# Machine-learning estimates (not calculations)

ML-HSE06 + SOC run on interface of In₀.₀₆₂₅Al₀.₁₂₅Ga₀.₈₁₂₅As with MgSe, (001) orientation, at the in-plane lattice constant of InP (remark: this method failed a lab check) finished: conduction band step from In₀.₀₆₂₅Al₀.₁₂₅Ga₀.₈₁₂₅As to MgSe = 0.69 eV
ML-HSE06 run on Ga₆Ba₅O₁₄ (P2₁/c, #14), substitutional silicon impurity at the gallium site (remark: further charges may be stable) finished: charge-state transition level (+1/0) referenced to the VBM = 4.71 eV
ML-r2SCAN+rVV10 run on Zn₂MgS₃ (Cc, #9) finished: modulus of rigidity (G) = 28.1 GPa
ML-r2SCAN+rVV10 with HSE06 band edges run on ZrN(100)/ZnTe(111)A, coincidence cell 4 (remark: this method failed a lab check) finished: n-type Schottky barrier height = 0.68 eV
ML-r2SCAN run on Li2IrF6 (P-31m) finished: high-frequency dielectric constant = 2.77
ML-r2SCAN and r2SCAN+rVV10 run on SnMgSrSe₄ (Fdd2, #43) finished: static relative permittivity = 10.2
ML-r2SCAN run on CsGeH₅ (Ima2, #46) finished: predicted electronic band gap = 2.99 eV
ML-r2SCAN run on Y2GeTe (P63/mmc) finished: modulus of rigidity (G) = 42.1 GPa
ML-r2SCAN run on InPtLu (F4̄3m, #216), (100) surface plane finished: r²SCAN adsorption energy of N = -0.44 eV
an ML model of a learned potential run on amorphous Si₀.₉₄Sr₀.₀₆O₁.₄₅₉N₀.₃₂ finished: mass density (ρ) = 2.54 g/cm^3
ML-r2SCAN run on SiO₂/HfO₂ (amorphous, dipole layer: W oxide, cation dose: 10.9×10¹⁴/cm²) (remark: a learned potential made the glass; this method failed a lab check; the HfO2 is largely crystalline) finished: V_th shift = -0.222 V
ML-r2SCAN run on Y6RuO12 (R-3), at 300 K finished: isotopically pure lattice thermal conductivity = 3.4 W/m-K